orthorhombic Ga₃PSe₃ (Pmn2₁), neutral V_P defect, P-rich conditions by ML-r2SCAN+rVV10 => formation enthalpy 3.39 eV
Fm3̄m Au(100)/R3̄m NaYS₂(101̄4) by ML-r2SCAN+rVV10 with HSE06 band edges (remark: this method failed a lab check) => barrier height Φ_Bn 1.12 eV
monoclinic Sr₂In₂O₅ (C2/m) by ML-DFT (r2SCAN) => total (electronic + ionic) dielectric constant 13.6
tetragonal C₂₄H₂₀BCs (cesium tetraphenylborate) (I4̄2m) by ML-r2SCAN+rVV10 => effective hole mass 13.5 m_0
Cmcm Y₃Ge₄(001)/P3̄m1 Pb₅Ta₄O₁₅(0001) interface by ML-r2SCAN+rVV10 (remark: this method failed a lab check) => work of interfacial separation 1.59 J m⁻²
Co₄₉Ni₂₀Fe₁₇Zr₁₄ glass by ML-DFT (r2SCAN) (remark: a learned potential made the glass; the modulus is about 15% above a fully relaxed glass's) => Young's modulus E 138 GPa
a-SiO₂/a-HfO₂ interface with Nb–Ge oxide interlayer (cation ratio 50:50) by ML-DFT (r2SCAN) (remark: a learned potential made the glass; this method failed a lab check; the HfO2 is largely crystalline) => V_th shift -0.146 V
amorphous SiO2/HfO2 with an oxide layer of P, at 10.9×10¹⁴ cations/cm² by ML-DFT (r2SCAN) (remark: a learned potential made the glass; this method failed a lab check; the HfO2 is largely crystalline) => V_th shift -0.478 V
monoclinic C₆H₈AsN₃ (C2/m) by ML-r2SCAN+rVV10 => effective mass of electrons 2.64 m_0
hexagonal MgPtTeO₆ (P6₃22), V_Mg defect by ML-r2SCAN with HSE06 band edges (remark: further charges may be stable) => acceptor ionization energy (0/-1) 0.92 eV
amorphous Ge₃₅Te₃₃Se₃₂ by ML-r2SCAN+rVV10 (remark: a learned potential made the glass) => volumetric mass density 4.88 g/cc
NaSbS2 (C2/c), Sn on Sb's site by ML-r2SCAN with HSE06 band edges (remark: further charges may be stable) => acceptor ionization energy (0/-1) 0.32 eV
trigonal TlZr₄Te₅ (P3m1) by ML-r2SCAN+rVV10 => bulk modulus K 66 GPa
tetragonal Pb (metallic lead) (I4₁/amd), dilute Mn impurity by ML-DFT (r2SCAN) => dissolution energy from the elemental solute 0.71 eV
La(111) bonded to Ti₅Si₃(101̄0) (Mn5Si3 type) by ML-r2SCAN+rVV10 (remark: this method failed a lab check) => work of separation (WoS) 2.72 J m⁻²
hexagonal Zr₁₀Al₃Sb₃ (P6̄2m), (Zr_Al + Al_Zr) defect complex, charge: 0 by ML-DFT (r2SCAN) => formation energy of a close antisite pair 2.34 eV